Neural-network predictions for possibly hypothetical materials.

Co3AgRu4 [Pmma]; ML-DFT (r2SCAN); enthalpy of formation 0.24 eV per atom
BaGeF6 [R-3m], substitutional O on the F site; ML-r2SCAN with HSE06 band edges (remark: further charges may be stable); ε(0/-1) − Ev 4.28 eV
single-layer SnS2/Pd(111); ML-r2SCAN+rVV10 with HSE06 band edges (remark: this method failed a lab check); Ec − EF at the interface 0.38 eV
P42/mnm Ti2N(111)/Pbcn MgNb2O6(110) interface; ML-r2SCAN+rVV10 with HSE06 band edges (remark: this method failed a lab check); Ec − EF at the interface 0.74 eV
In0.375Ga0.625As0.8125P0.1875/AlSb on InAs0.3125P0.6875(001); ML-HSE06+SOC (remark: this method failed a lab check); conduction band offset ΔEc (positive if lower in In0.375Ga0.625As0.8125P0.1875) 0.89 eV
Nb5VRu2(105) surface [I4/mmm]; ML-DFT (r2SCAN); surface energy γ 2.72 J m⁻²
a-As0.2S0.8; ML-r2SCAN+D3 (remark: a learned potential made the glass); estimated electronic band gap ignoring tail states 2.23 eV
Ag3Sn5Te7S9 [P-1]; ML-r2SCAN+rVV10; bulk modulus 29.5 GPa